Surrogate-model predictions

When Co migration by the interstitial mechanism in Sc2O3 [Ia-3] (bixbyite, charge +3) is calculated with ML-estimated HSE06, the migration barrier is 2.1 eV. When the Mo$_{\mathrm{Hf}}$–V$_{\mathrm{O}}$ center in HfO$_{2}$ [Pca2$_{1}$, no. 29] is calculated with estimated HSE06, the binding energy of the complex (positive = bound) for (Mo$_{\mathrm{Hf}}$-V$_{\mathrm{O}}$)$^{•••}$ formed from Mo$_{\mathrm{Hf}}^{•}$ + V$_{\mathrm{O}}^{••}$ is 0.04 eV. We ran ML-predicted HSE06 on As on O's site next to Sr on Ti's site in anatase TiO2 [I41/amd] and found that its binding energy of the complex (positive = bound) for (As$_{\mathrm{O}}$-Sr$_{\mathrm{Ti}}$)′′′ formed from As$_{\mathrm{O}}$′ + Sr$_{\mathrm{Ti}}$′′ is -0.3 eV. When Na on Si's site next to a vacancy of O in α-quartz SiO2 [P3221] is calculated with ML-predicted HSE06, the binding energy of the complex (positive = bound) for (Na$_{\mathrm{Si}}$-V$_{\mathrm{O}}$)$^{•}$ formed from Na$_{\mathrm{Si}}$′ + V$_{\mathrm{O}}^{••}$ is 5.67 eV. We ran ML-predicted HSE06 on Al on La's site next to Li on La's site in hexagonal La2O3 [P-3m1] and found that its binding energy of the complex (positive = bound) for (Al$_{\mathrm{La}}$-Li$_{\mathrm{La}}$)$^{×}$ formed from Al$_{\mathrm{La}}^{×}$ + Li$_{\mathrm{La}}^{×}$ is 0.52 eV. We ran ML-predicted HSE06 on the Bi$_{\mathrm{Ge}}$–Na$_{\mathrm{i}}$ center in zinc-blende SiGe (chemically ordered alloy) and found that its binding energy of the complex (positive = bound) for E$_{F}$ at midgap is -0.26 eV. We ran ML-predicted HSE06 on the Ga$_{\mathrm{i}}$–Li$_{\mathrm{i}}$ center in α-GaN and found that its binding energy of the complex (positive = bound) for (Ga$_{\mathrm{i}}$-Li$_{\mathrm{i}}$)$^{••}$ formed from Ga$_{\mathrm{i}}^{•}$ + Li$_{\mathrm{i}}^{•}$ is -0.11 eV. We ran estimated HSE06 on the Ca$_{\mathrm{Zr}}$–Ni$_{\mathrm{i}}$ center in m-ZrO$_{2}$ and found that its binding energy of the complex (positive = bound) for neutral defects is 4.24 eV.